ML estimates (not simulated directly)

crystal  space group  theory  Poisson ratio
C4H9MnClO3  P21/c  ML-r²SCAN+rVV10  0.294
Mn24Co7Pt  #38  ML-r2SCAN  0.242
Sc2Co2Si  #15  ML-r2SCAN  0.317
Ta12Nb3V2Bi30Mo16  #63  ML-r2SCAN  0.260
MgRu2In  #225  ML-r2SCAN  0.295
K3Ta2NbBi2O12  #11  ML-r2SCAN  0.246
K4GeO4  #15  ML-r2SCAN  0.324
P5H4CdN10  P-1  ML-r²SCAN+rVV10  0.244
ZnMnY4Te8  #2  ML-r²SCAN+rVV10  0.285
Y2Ni2O2CN  #99  ML-r2SCAN  0.310
Sr4Zn2Ga  #166  ML-r2SCAN  0.244
Sr3Ni2Ga3  #12  ML-r2SCAN  0.273
Ti4SnSe8  R-3m  ML-r2SCAN  0.210
Na3FeCu3Sn3Ir3Ru  #143  ML-r2SCAN  0.323
Si2Ag3As3Pd17Pb2  Cm  ML-r2SCAN  0.382
UGa2O4  #15  ML-r2SCAN  0.288
C16H20GeN6O8  #105  ML-r²SCAN+rVV10  0.324
Al3CrO6  R-3  ML-r²SCAN+U  0.246
YGaGe  #109  ML-r2SCAN  0.296
Ba4BiCu3O9  #223  ML-r2SCAN  0.290
Ta4Pd7Pt3Rh2  #12  ML-r2SCAN  0.326
Zr2NbSn  #123  ML-r2SCAN  0.321
ordered Mg7Ga0.5Al0.5  #1  ML-r2SCAN  0.289
Lu2ZrTiFe2Ge7  #123  ML-r2SCAN  0.242
C10H7N3O5Pd  #13  ML-r²SCAN+rVV10  0.326
VTi2Te6  #12  ML-r²SCAN+rVV10  0.267
Sr2Al  #139  ML-r2SCAN  0.211
Ti4Cr3Fe3Bi6O24  #147  ML-r²SCAN+U  0.281
Sc4FeP  #124  ML-r2SCAN  0.281
CdRu2O6  #136  ML-r2SCAN  0.348
HfFe10  #4  ML-r2SCAN  0.306
SrV2ZnO7  Fmm2  ML-r2SCAN  0.312